Al8SiNi3Au6 in P3 | ML-r²SCAN | magnetic moment per atom: 0.000 Bohr magnetons per atom
InBa5I4 in I4/m | ML-r²SCAN | magnetic moment per atom: 0.003 Bohr magnetons per atom
HfCaAc3N5 in P2_1/c | ML-r²SCAN | magnetic moment per atom: 0.000 Bohr magnetons per atom
TiAg2Tl3F9 in P-3m1 | ML-r2SCAN+U | magnetic moment per atom: 0.000 Bohr magnetons per atom
Mg5O4Se in R3m | ML-HSE06+D3 | magnetic moment per atom: 0.000 Bohr magnetons per atom
InBa2AsS5 in Pnma | ML-r2SCAN+rVV10 | magnetic moment per atom: 0.000 Bohr magnetons per atom
Ag5PSe4Cl2 in Amm2 | ML-r²SCAN | magnetic moment per atom: 0.000 Bohr magnetons per atom
C3H9F6P3O2V2 in P222_1 | ML-r2SCAN+U+rVV10 | magnetic moment per atom: 0.010 Bohr magnetons per atom
TaIn3Sr3Si2O14 in P321 | ML-r2SCANh | magnetic moment per atom: 0.000 Bohr magnetons per atom
indium phosphate in I4_1/amd | ML-r²SCAN | magnetic moment per atom: 0.000 Bohr magnetons per atom
ZnNaCs2AsTe in P-1 | ML-r2SCAN+rVV10 | magnetic moment per atom: 0.000 Bohr magnetons per atom
BiCa3Cl3 in P6_3/mmc | ML-r2SCAN+rVV10 | magnetic moment per atom: 0.000 Bohr magnetons per atom
YGe7 in P-43m | ML-r²SCAN | magnetic moment per atom: 0.000 Bohr magnetons per atom
PdCuLa2Ge4 in Amm2 | ML-r²SCAN | magnetic moment per atom: 0.000 Bohr magnetons per atom
Cr2Co3Rh3 in P-6m2 | ML-r²SCAN | magnetic moment per atom: 0.285 Bohr magnetons per atom
WRb2Br4F2 in C2/m | ML-r2SCAN+U+rVV10 | magnetic moment per atom: 0.001 Bohr magnetons per atom